These calculated values have been blurred a little, so none is exact.

Density functional theory with approximate r2SCAN (VASP, relaxed) puts the segregation energy from the bulk for the Ga-for-Si substitution at plane 4, site 4 (4-fold coordinated by Si) in a-Ti₀.₅₀Si₀.₅₀-on-Si contact sample 7 at about -0.7 eV.
Note on the Sb-for-Si substitution at plane 4, site 1 (4-fold coordinated by Si) in a-Ti₀.₅₀Si₀.₅₀-on-Si contact sample 11: segregation energy from the bulk with approximate HSE06 + spin-orbit coupling is 0.17 eV.
According to approximate r2SCAN (VASP, relaxed), the segregation energy from the bulk for the Sb-for-Si substitution at plane 3, site 1 (4-fold coordinated by Si) in a-Ni₀.₅₀Si₀.₅₀-on-Si contact sample 3 equals -0.59 eV.
The approximate HSE06 + spin-orbit coupling value of the segregation energy from the bulk for the Al dopant occupying Si site 1 in layer 3 of an amorphous Ti₀.₅₀(Si,Ge)0.50 contact to Si₀.₅Ge₀.₅ (2 Ge and 2 Si nearest neighbors, sample 3) is about -0.86 eV.
Q: What is the approximate HSE06 + spin-orbit coupling segregation energy from the bulk for the Al dopant occupying Si site 1 in layer 2 of an amorphous Ti₀.₆₂(Si,Ge)0.38 contact to Si₀.₅Ge₀.₅ (1 Ge and 3 Si nearest neighbors, sample 3)? A: -0.6 eV.
For reference, the approximate r2SCAN (VASP, relaxed) segregation energy from the bulk for the P dopant occupying Si site 2 in layer 4 of an amorphous Ti₀.₅₀(Si,Ge)0.50 contact to Si₀.₅Ge₀.₅ (3 Ge and 1 Si nearest neighbors, sample 4) is about -0.26 eV.
The entry for Ga substituting for Ge in plane 5 (site 3, 1 Ge and 3 Si neighbors) at the a-Ti₀.₅₀(Si,Ge)0.50/Si₀.₅Ge₀.₅ interface, sample 13 records the approximate r2SCAN (VASP, relaxed, k points: 4) segregation energy from the bulk as -0.15 eV.
We consider In for Ge in the film (site 6, with 3 Ti, 1 Ge and 2 Si as neighbours) at a contact of amorphous Ti0.33(Si,Ge)0.67 on Si0.5Ge0.5, sample 3, for which the approximate HSE06 + spin-orbit coupling segregation energy from the bulk is -0.95 eV.
With approximate r2SCAN (Ansatz, unrelaxed, k points: 2), the segregation energy from the bulk for P_Si at the a-Ni₀.₅₀(Si,Ge)0.50/Si₀.₅Ge₀.₅ interface (sample 3, plane 4, site 1, coordinated by 4 Si) is about -0.45 eV.
We consider Al for Ge in plane 3 (site 3, with 3 Ge and 1 Si as neighbours) at a contact of amorphous Ti0.33(Si,Ge)0.67 on Si0.5Ge0.5, sample 4, for which the approximate r2SCAN (VASP, relaxed) segregation energy from the bulk is -1.11 eV.
Approximate r2SCAN (VASP, relaxed) segregation energy from the bulk for As for Ge in plane 3 (site 4, with 1 Ti, 1 Ge and 3 Si as neighbours) at a contact of amorphous Ti0.33(Si,Ge)0.67 on Si0.5Ge0.5, sample 4: about -0.24 eV.
The approximate r2SCAN (VASP, relaxed, force limit: 0.02, k points: 4, spin orbit: False) value of the segregation energy from the bulk for the Sb-for-Si substitution at plane 3, site 1 (4-fold coordinated by Si) in a-Ni₀.₅₀Si₀.₅₀-on-Si contact sample 3 is -0.52 eV.
